Estimates, from a fitted model

Columns: ML-estimated forbidden gap [eV]; ML-estimated high-frequency dielectric constant; ML-estimated compression modulus [GPa]; ML-estimated dielectric constant
Cd<sub>2</sub>Ir<sub>2</sub>WO<sub>8</sub>: 1.57 6.1 167 16.8
Al<sub>2</sub>Fe<sub>2</sub>Bi<sub>4</sub>S<sub>11</sub>: 0.86 9.4 43.9 30.4
Na<sub>2</sub>HgGeTe<sub>4</sub>: 0.93 9.0 22.1 18.5
HoS<sub>3</sub>Tb: 2.24 6.8 82 18.9
SrNd<sub>4</sub>W<sub>5</sub>O<sub>22</sub>: 3.94 4.38 115 18.6
Al<sub>0.96</sub>Ga<sub>0.04</sub>As<sub>0.56</sub>Sb<sub>0.44</sub>: 1.64 9.2 66 11.3
Cs2Li0.1Na0.9VCl6: 2.64 2.93 20.8 6.6
Bi<sub>2</sub>Cu<sub>2</sub>Se<sub>2</sub>Te<sub>3</sub>: 0.24 17.6 39.0 28.9
GeAs<sub>0.05</sub>Sb<sub>1.95</sub>S<sub>6</sub>: 1.96 8.0 21.9 29.6
HgS<sub>0.9</sub>O<sub>0.1</sub>: 1.68 7.3 36.7 17.8
iron(II) selenate: 2.39 3.94 55 10.8
InSb<sub>0.13</sub>As<sub>0.87</sub>: 0.27 12.8 58 15.7
Ba8Cr6TcS16Cl6: 1.11 5.5 41.1 12.5
LiVCoO<sub>4</sub>: 2.14 4.30 100 10.8
In0.995Ce0.005I3: 2.29 5.3 13.2 8.6
copper(II) iodide: 1.48 6.9 17.6 7.9
LiCdAs: 0.60 11.0 52 17.2
B5.9Al0.1P: 3.26 6.9 183 7.7
Ag1.92Li0.08Te: 0.45 12.5 51 20.4
RbMgP<sub>0.96</sub>Sb<sub>0.04</sub>: 1.69 5.7 29.7 10.6
Na3Sb0.9P0.1: 1.10 7.3 21.6 12.5
TaAsO<sub>4</sub>: 3.65 4.56 75 27.7
In<sub>0.94</sub>Ga<sub>0.06</sub>As: 0.46 12.1 59 15.1
KTaMo2S7: 1.05 8.7 31.1 13.5
MgYSbS: 1.55 8.2 58 17.9
Li<sub>0.9</sub>Zn<sub>0.1</sub>Ge<sub>1.95</sub>Ga<sub>0.05</sub>N<sub>3</sub>: 3.73 4.55 140 9.3
Gd0.94La0.06H2NO5: 4.94 3.08 57 8.8
Na2FeY2Ru2O9: 0.73 5.7 139 16.4
TlTaSe2O7: 4.12 4.10 33.8 29.1
K<sub>3</sub>Pr<sub>3</sub>GeSe<sub>7</sub>: 1.98 6.0 34.1 14.7
ZrAl<sub>7</sub>VC<sub>3</sub>N<sub>6</sub>: 1.71 6.6 181 17.3
YCdGaSe<sub>4</sub>: 2.28 6.3 45.2 11.5